ML-r2SCAN predicts that the Pd host with V solute at T = 500 K has a free energy of segregation to grain boundaries of -0.1 eV.
ML-r2SCAN predicts that the Ta host with In solute at T = 500 K has a free energy of segregation to grain boundaries of -0.4 eV.
ML-r2SCAN predicts that the Ta host with Zn solute at T = 550 K has a free energy of segregation to grain boundaries of -0.8 eV.
ML-r2SCAN predicts that the Pt host with N solute at T = 550 K has a free energy of segregation to grain boundaries of -0.4 eV.
ML-r2SCAN predicts that the Ti host with Zr solute at T = 850 K has a free energy of segregation to grain boundaries of -0.2 eV.
ML-r2SCAN gives the Ni host with Cd solute at T = 750 K a free energy of segregation to grain boundaries of -0.7 eV.
ML-r2SCAN gives Y in Cu at 700 K a free energy of segregation to grain boundaries of -1.4 eV.
ML-r2SCAN predicts that the Ti host with Cu solute at T = 600 K has a free energy of segregation to grain boundaries of -0.4 eV.
ML-r2SCAN gives the Pd host with Os solute at T = 600 K a free energy of segregation to grain boundaries of -0.2 eV.
ML-r2SCAN gives K in Ru at 800 K a free energy of segregation to grain boundaries of -1.7 eV.
ML-r2SCAN predicts that the Ag host with Ga solute at T = 700 K has a free energy of segregation to grain boundaries of -0.2 eV.
ML-r2SCAN predicts that the Rh host with Ba solute at T = 900 K has a free energy of segregation to grain boundaries of -2.1 eV.
ML-r2SCAN gives Na in Al at 500 K a free energy of segregation to grain boundaries of -0.8 eV.
ML-r2SCAN predicts that the Cu host with Ca solute at T = 450 K has a free energy of segregation to grain boundaries of -1.4 eV.
ML-r2SCAN predicts that Sn in Al at 500 K has a free energy of segregation to grain boundaries of -0.7 eV.
ML-r2SCAN predicts that Nb in W at 550 K has a free energy of segregation to grain boundaries of -0.3 eV.
ML-r2SCAN gives the Al host with Tc solute at T = 550 K a free energy of segregation to grain boundaries of -0.3 eV.
ML-r2SCAN gives the Ru host with Br solute at T = 700 K a free energy of segregation to grain boundaries of -1.6 eV.
ML-r2SCAN gives the Pd host with Sc solute at T = 600 K a free energy of segregation to grain boundaries of -0.1 eV.
ML-r2SCAN gives the Pt host with Ti solute at T = 900 K a free energy of segregation to grain boundaries of 0.0 eV.
ML-r2SCAN gives Te in Pt at 500 K a free energy of segregation to grain boundaries of -0.8 eV.
ML-r2SCAN gives the Ta host with Au solute at T = 800 K a free energy of segregation to grain boundaries of -0.5 eV.
ML-r2SCAN predicts that the Ru host with Zn solute at T = 450 K has a free energy of segregation to grain boundaries of -0.5 eV.
ML-r2SCAN gives Sn in Co at 650 K a free energy of segregation to grain boundaries of -0.6 eV.
ML-r2SCAN predicts that Ta in Al at 450 K has a free energy of segregation to grain boundaries of -0.3 eV.
ML-r2SCAN gives Sc in Mo at 600 K a free energy of segregation to grain boundaries of -0.5 eV.
ML-r2SCAN gives N in Au at 450 K a free energy of segregation to grain boundaries of -0.4 eV.
ML-r2SCAN predicts that the Pt host with S solute at T = 600 K has a free energy of segregation to grain boundaries of -1.2 eV.
ML-r2SCAN gives the Cu host with Sr solute at T = 400 K a free energy of segregation to grain boundaries of -2.0 eV.
ML-r2SCAN gives the Ni host with Mn solute at T = 700 K a free energy of segregation to grain boundaries of -0.2 eV.
ML-r2SCAN gives the Cu host with F solute at T = 700 K a free energy of segregation to grain boundaries of -0.9 eV.